These calculated values have been blurred a little, so none is exact

According to approximate r2SCAN, interstitial B diffusion in TiO2 (P42/mnm) (rutile, charge +3) has a migration barrier (along [0 0 1]) of 0.54 eV. At the approximate r2SCAN level, diffusing Ta interstitials in charge state +5 in tetragonal SrTiO3 shows a migration barrier (in all three dimensions) of 4.19 eV. At the approximate r2SCAN level, Ni migration by the interstitial mechanism in BN (P63/mmc) (hexagonal, charge 0) shows an activation energy for migration (within the (0 0 1) plane) of 0.17 eV.